Estimates, from a fitted model

For each compound: ML-estimated lattice thermal conductivity κ_L [W/(m K)]; ML-estimated volume per atom [Å³]; ML-estimated Debye temperature [K]
hafnium ytterbium iron antimonide (Hf<sub>0.0376</sub>Yb<sub>0.9024</sub>Fe<sub>4</sub>Sb<sub>12.07</sub>), 1.20, 22, 288
As<sub>2</sub>Be<sub>2</sub>Yb, 9.2, 17.4, 349
Ta0.729CoSbMo0.081, 2.70, 17.7, 317
niobium cobalt bromide (NbCoBr), 4.52, 18.5, 241
rubidium calcium arsenide (RbCaAs), 1.61, 34, 201
tin niobium selenide (Sn<sub>0.97</sub>Nb<sub>0.03</sub>Se), 0.80, 27, 190
CaAgCd3P3, 1.70, 21, 265
Nb<sub>2</sub>C<sub>0.19</sub>SB<sub>0.81</sub>, 14.6, 13.9, 484
zirconium vanadium sulfide (Zr<sub>3</sub>VS<sub>6</sub>), 4.07, 19.9, 344
Ho2SbInCoPt, 2.63, 21, 240
AgAsMn, 1.60, 17.9, 226
Nd0.8415Pr0.0085Fe4Sb12 (Im-3), 1.23, 22, 302
cubic Te<sub>3</sub>N<sub>4</sub> (I-43d), 1.95, 20, 178
europium copper arsenide (EuCu<sub>5</sub>As<sub>3</sub>), 1.41, 16.4, 232
rhombohedral copper terbium erbium selenide (Cu<sub>0.01</sub>Tb<sub>1.88</sub>Er<sub>0.12</sub>Se<sub>3</sub>) (R-3m), 1.57, 25, 234
Si2Ge4Ir, 4.43, 17.7, 325
tetragonal In<sub>2</sub>Al<sub>0.92</sub>B<sub>0.08</sub>P<sub>3</sub> (I-4m2), 17.0, 23, 347
V(SiP)3, 16.6, 16.2, 548
magnesium antimonide (Mg<sub>2</sub>Sb), 2.26, 25, 261
cobalt nickel phosphide (CoNi<sub>2</sub>P), 3.95, 10.8, 401
Cu2ZnBaTe4, 0.96, 27, 196
MgTi(FeSe)2, 5.3, 16.4, 315
lutetium nickel germanide (LuNiGe), 4.00, 16.7, 300
Al<sub>5</sub>H<sub>7</sub>S, 6.0, 12.6, 424
STe<sub>2</sub>P<sub>2</sub>, 1.25, 26, 197
Sn-Mo-Rh compound SnMoRh, 4.67, 17.0, 317
bismuth yttrium telluride (Bi<sub>0.16</sub>Y<sub>1.84</sub>Te<sub>3</sub>), 1.15, 32, 213
Zn3Ag2Se4, 1.15, 23, 216
PrNi2P2, 6.0, 14.8, 412
InGeS<sub>3</sub>, 3.00, 22, 225
FeTeP<sub>6</sub>, 10.2, 17.5, 493
Mg4Ni7As, 4.30, 13.5, 386